| compound | symmetry | system | functional | remark | result |
|---|---|---|---|---|---|
| SrCeO3 | Pnma | - | ML-r²SCAN shifted to the HSE06 gap | - | E_onset (direct absorption, α = 1/μm) 4.37 eV |
| monoclinic Ca3 Co30 Hf10 Si23 | Pm | - | ML-r2SCAN | - | binding energy per atom relative to free atoms (SOC included) 5.28 eV atom⁻¹ |
| monoclinic Cu1 O8 P2 Sr2 | C2/m | - | ML-r²SCAN and HSE06 | - | ionic part of the relative permittivity 4.28 |
| monoclinic Ag2 Se2 Sn1 Te2 Zn1 | C2 | - | ML-r2SCAN | - | cohesive energy of the solid 2.84 eV atom⁻¹ |
| orthorhombic C10H10AgClN4O4Se | P21212 | - | ML-r²SCAN+rVV10 | - | electron m* (∥ c) 8.0 m0 |
| tetragonal Au4 Cu3 Ni2 | I4/mmm | - | ML-r2SCAN | - | elastic stiffness constant C11 221 GPa |
| rhombohedral Fe2 Ge1 O6 Zn1 | R3 | - | ML-r2SCAN | - | hole effective mass in the ab plane 3.2 m0 |
| Rb2KRh(CaN)6 | P21/c | - | ML-r2SCAN | - | ∂Eg/∂p 8 meV/GPa |
| monoclinic Si5 V4 | C2/m | - | ML-r2SCAN | - | elastic stiffness constant C13 87 GPa |
| Pt2PoS6 | P-31m | - | ML-HSE06 | - | estimated minimum direct band gap with spin-orbit coupling 1.11 eV |
| cubic Ga1 Mn2 | Fm-3m | lithium atom occupying a manganese lattice site | ML-r²SCAN with HSE06 band edges | further charges may be stable | (0/1-) defect level below the bottom of the conduction band 1.00 eV |
| Pm-3m TlCl(100) grown on P42/nmc HfO2(001) | - | - | ML-r²SCAN+rVV10 with HSE06 band edges | - | conduction band lineup (TlCl measured from HfO2) -1.09 eV |
| monoclinic nickel arsenate (Ni3(AsO4)2) | P21/c | - | ML-HSE06 | - | double refraction 0.047 |
| KFe4Sb12 | Im-3 | - | ML-r2SCAN | - | elastic stiffness constant C12 19 GPa |
| Zr2C3 | P21/m | - | ML-r2SCAN | - | interband contribution to ε2 at 5 eV 9.6 |
| Ca3SrPt4 | P4/mmm | - | ML-r2SCAN | - | reflectivity (450 nm) 56.3 % |
| rhombohedral Ge2 Ni3 V2 | R3m | - | ML-r2SCAN | - | Fermi-level spin polarization 62 % |
| Sc4Se5S | Immm | - | ML-r²SCAN+rVV10 shifted to the HSE06 gap | - | estimated onset energy in excess of the band gap Eg 1.131 eV |
| triclinic Br4 Cs2 Eu1 | P-1 | - | ML-r²SCAN+rVV10 shifted to the HSE06 gap | - | Δn(589 nm) 0.0209 |
| orthorhombic Al3 Ca2 Ge1 | Pmm2 | - | ML-r2SCAN | - | solar energy absorption of an opaque layer 52.3 % |
| hexagonal B4 Co11 Sm3 | P6/mmm | - | ML-r2SCAN | - | rms band velocity at the Fermi level 1.91 ×10⁵ m/s |
| orthorhombic barium digermanate (BaGe2O5) | Cmce | (112) surface plane | ML-r2SCAN | - | estimated surface bandgap Eg 2.45 eV |
| Tm2Ti12Te21 | C2/c | - | ML-r²SCAN+rVV10 | - | atomic volume 26.5 Å3/atom |
| hexagonal Al9 Co3 Si2 Ta1 | P-62m | - | ML-r2SCAN | - | luminous transmittance T_lum for a 10 nm thin film 20.3 % |